# Machine-learning estimates (not first-principles results)

Calculations on Er₂MgNi₂ (space group R-3, no. 148) with ML-DFT-LDA yield a shear modulus of elasticity of 26.0 GPa.
Calculations on Ga (010) on Li₂CO₃ (001) (zabuyelite type) with ML-r2SCAN+rVV10 (remark: this method failed a lab check) yield a work of separation of 0.23 J/m2.
With ML-r2SCAN meta-GGA, we obtain for GaAsO₃ (space group P6₃22, no. 182) a hole mass of 1.86 mₑ.
Calculations on a (101) slab of RhIr₄ (space group I4/m, no. 87) with ML-r2SCAN+rVV10 yield an electron work function of 4.96 eV.
Calculations on Pnma BiF₃ (010) contacted by Fm-3m Ag (110) with ML-r2SCAN+rVV10 with HSE06 band edges (remark: this method failed a lab check) yield a Φ_Bn of 0.96 eV.
With ML-r2SCAN with HSE06's shift, we obtain for amorphous Hf43La35Si22 oxide (remark: a learned potential made the glass; this method failed a lab check) an estimated Tauc gap of 5.75 eV.
With ML-r2SCAN meta-GGA, we obtain for WOs₂Ir (space group Cmce, no. 64) a resistivity ρ at 300 K of 14.2 μΩ·cm.
Calculations on a vacancy on the aluminum sublattice in aluminum monosulfide (space group P6₃/mmc, no. 194) with ML-HSE06 hybrid DFT (remark: further charges may be stable) yield an acceptor ionization energy (0/-) of 0.53 eV.
With ML-HSE06 hybrid DFT, we obtain for substitutional silicon on the boron site in scandium borate (space group R-3c, no. 167) (remark: further charges may be stable) an acceptor ionization energy (0/-) of 5.06 eV.
With ML-r2SCAN+rVV10 with HSE06 band edges, we obtain for C2/m NiPS₃ (001) contacted by I4₁md NbP (101) (remark: this method failed a lab check) a Φ_Bn of 1.10 eV.
With ML-r2SCAN meta-GGA, we obtain for SrYCuSeS2 (space group Cmcm) an average electron effective mass of 0.72 mₑ.
With ML-r2SCAN meta-GGA, we obtain for Ti₆GeSi₂ (space group P3m1, no. 156) a compression modulus of 140 GPa.